Estimates, from a fitted model

# ML-estimated ionization energy [eV]; ML-estimated enthalpy of formation [eV/atom]; ML-estimated shear modulus [GPa]; ML-estimated bulk modulus K [GPa]; ML-estimated θ_D [K]
Zn0.69Sn1.31N2: 5.64 -0.08 78 140 440
Zn0.83Sn1.17N2: 5.81 -0.10 72 130 432
tetragonal Br2CsK (P4/nmm): 6.86 -2.07 7.0 14 140
Br5HLaSb: 6.84 -1.33 9 20 147
Be0.81Cd0.19Te: 5.62 -0.44 32 59 273
MgP2Sn: 5.72 -0.42 28 63 346
Ba4Dy2Se5Te2: 4.81 -2.16 24 43 195
I9K3Sb2: 5.93 -0.88 6.3 13 119
NiGeO: 5.46 -0.92 51 120 377
Rb1.9N0.1H0.48TeCl6: 6.89 -1.28 6.9 14 155
LaTeGeF5: 6.74 -2.99 21 47 246
PtH6CNCl3: 6.89 -0.49 6.5 14 201
TlYS2: 4.87 -1.69 27 48 228
Ho3LaS6: 6.58 -2.38 35 77 282
Mg2P2Sr: 4.59 -1.13 42 55 424
ZrSe1.33S0.67: 6.39 -1.60 25 37 233
Bi2Br7H: 7.42 -0.62 6.6 15 112
Br2CHg4IN3: 6.67 -0.03 10 29 119
Sb0.15Bi0.85N (Fm-3m): 4.89 0.29 39 72 229
CsCuFSe: 3.80 -1.49 10 21 160
NaH3C4Br2N2: 6.60 -0.18 6.4 12 210
CCuO10SeTm6: 5.22 -3.22 58 130 358
BaFSeSr: 3.95 -2.89 24 47 232
CaO5PtSn: 6.29 -1.87 57 130 385